Surrogate-model predictions

| Compound | Space group | Case | Theory | Remark | Result |
|---|---|---|---|---|---|
| ferroelectric orthorhombic HfO₂ | - | Hf-site Lu adjacent to a N interstitial | surrogate HSE06 | shallow levels aren't counted | (2−/−) defect level above the top of the valence band 2.81 eV |
| cubic SiC | F4̄3m | migration of the N interstitial, 3C, singly negative | ML-predicted r²SCAN | - | migration barrier 2.2 eV |
| wurtzite BeO | - | Be-site Lu adjacent to a H interstitial | ML-HSE06 | shallow levels aren't counted | (2−/0) defect level above the top of the valence band 8.91 eV |
| monoclinic aluminum oxide Al₂O₃ | C2/m | migration of the Si interstitial, θ-phase, doubly positive | ML-predicted r²SCAN | - | migration barrier 0.88 eV |
| wurtzite GaN | - | N-site As adjacent to N-site Cl | ML-predicted HSE06 | - | pairing energy for As_N[0] + Cl_N[0] → (As_N–Cl_N)[0] (> 0 is attractive) 0.15 eV |
| alpha-quartz SiO₂ | P3₂21 | Si-site Na adjacent to a vanadium interstitial | ML-HSE06 | shallow levels aren't counted | (3−/2−) defect level above the top of the valence band 7.6 eV |
| ceria (CeO2) | Fm-3m | C on O's site next to interstitial Na | ML-predicted HSE06 | - | pairing energy for C_O[−] + Naᵢ[+] → (C_O–Naᵢ)[0] (> 0 is attractive) 0.4 eV |
| β-Ga2O3 | C2/m | C on O's site next to interstitial Mn | ML-estimated HSE06 | shallow levels aren't counted | (3+/5+) defect level above the top of the valence band 1.56 eV |
| monoclinic indium gallium zinc oxide InGaZnO₄ | P2/m | In-site W adjacent to a Fe interstitial, alloy with ordered site occupancy | surrogate HSE06 | - | pairing energy for Fermi energy at mid-gap (> 0 is attractive) -0.94 eV |
| zinc-blende GaAs | - | As-site F adjacent to a F interstitial | ML-estimated HSE06 | - | pairing energy for neutral defects (> 0 is attractive) 2.15 eV |
| monoclinic ZrO₂ | P2₁/c | Zr-site Mn adjacent to a F interstitial | estimated HSE06 | - | pairing energy for Mn_Zr[+] + Fᵢ[0] → (Mn_Zr–Fᵢ)[+] (> 0 is attractive) 0.44 eV |
| hexagonal zinc oxide ZnO | P6₃mc | migration of the Sn interstitial, wurtzite, net charge 0 | surrogate HSE06 | - | migration barrier 0.88 eV |
| 2H-MoS₂ | P6₃/mmc | Mo-site In adjacent to Mo-site Re | ML-HSE06 | shallow levels aren't counted | (−/0) defect level above the top of the valence band 0.05 eV |
| zinc-blende GaP | F4̄3m | Ga-site Ba adjacent to Ga-site Be | ML-estimated HSE06 | shallow levels aren't counted | (2−/−) defect level below the bottom of the conduction band 1.18 eV |
| c-Si | - | Li interstitial adjacent to a vanadium interstitial | estimated HSE06 | shallow levels aren't counted | (0/+) defect level above the top of the valence band 0.89 eV |
| diamond-cubic Ge | Fd3̄m | substitutional Ga adjacent to a K interstitial | surrogate HSE06 | - | pairing energy for Fermi energy at the conduction band edge (> 0 is attractive) 0.42 eV |